orthorhombic Ti2Sr3O7 in No. 42, point defect V_Ti (q = 0), Ti-rich conditions
functional: ML-r²SCAN
E_form: 14.2 eV

CdNi2MoO6 in R3, neutral O vacancy, O-rich
functional: ML-r2SCAN+U
E_form: 3.8 eV

rhombohedral RhPt4Sn2Ga2Sc in No. 166, point defect V_Sc (q = 0), Sc-rich conditions
functional: ML-r²SCAN
E_form: 3.2 eV

trigonal C8H3NOS2 in No. 164, point defect V_S (q = 0), S-rich conditions
functional: ML-r²SCAN
E_form: 1.0 eV

tetragonal Ir2CrO7 in No. 129, point defect V_Ir (q = 0), Ir-rich conditions
functional: ML-r²SCAN
E_form: 4.4 eV

monoclinic C2H6N8O3Pb in No. 14, point defect V_Pb (q = 0), Pb-rich conditions
functional: ML-r²SCAN
E_form: 4.4 eV

orthorhombic MgLi2Br4 in No. 65, point defect V_Br (q = 0), Br-rich conditions
functional: ML-r²SCAN
E_form: 4.2 eV

orthorhombic MoHf7N8 in No. 38, point defect V_N (q = 0), N-rich conditions
functional: ML-r²SCAN
E_form: 2.1 eV

orthorhombic oxovanadium(V) phosphate in No. 19, point defect Vac_O (q = 0), O-rich conditions
functional: ML-r²SCAN
E_form: 2.0 eV

orthorhombic Cd2Mg2Ag2Tl3LiS10 in No. 21, point defect V_Ag (q = 0), Ag-rich conditions
functional: ML-r²SCAN
E_form: 1.5 eV

trigonal SrI2O8 in No. 164, point defect V_O (q = 0), O-rich conditions
functional: ML-r2SCAN+rVV10
E_form: 0.5 eV

triclinic Mo7P4RuSe16S10 in No. 1, point defect V_Se (q = 0), Se-rich conditions
functional: ML-r2SCAN+rVV10
E_form: 1.6 eV

Sr11Zr4Al9 in Cmmm, neutral Al vacancy, Al-rich
functional: ML-r²SCAN
E_form: 1.4 eV

monoclinic SnGaCa2N3 in No. 14, point defect V_N (q = 0), N-rich conditions
functional: ML-r²SCAN
E_form: 2.1 eV

rhombohedral Pt9La2Ba in No. 166, point defect V_Ba (q = 0), Ba-rich conditions
functional: ML-r²SCAN
E_form: 3.2 eV

HfFeCo2 in R-3m, neutral Co vacancy, Co-rich
functional: ML-r²SCAN
E_form: 1.9 eV

tetragonal ZrMn2O6 in No. 136, point defect V_O (q = 0), O-rich conditions
functional: ML-r²SCAN
E_form: 2.7 eV

cubic Al2Y6ON in No. 225, point defect V_O (q = 0), O-rich conditions
functional: ML-r²SCAN
E_form: 6.6 eV

Sr2Cu2CaO2S2 in I4/mmm, neutral O vacancy, O-rich
functional: ML-r²SCAN
E_form: 5.8 eV

cubic RhCoZrSc in No. 216, point defect V_Rh (q = 0), Rh-rich conditions
functional: ML-r²SCAN
E_form: 2.7 eV

SrGeIr4O8 in C2/m, neutral Ir vacancy, Ir-rich
functional: ML-r2SCAN+U
E_form: 0.2 eV

Sn7SiO16 in Immm, neutral Sn vacancy, Sn-rich
functional: ML-r²SCAN
E_form: 11.7 eV

orthorhombic CoNdGe2 in No. 63, point defect V_Co (q = 0), Co-rich conditions
functional: ML-r²SCAN
E_form: 0.5 eV

YEr7Te20O52 in P-6, neutral Te vacancy, Te-rich
functional: ML-r2SCAN+rVV10
E_form: 4.4 eV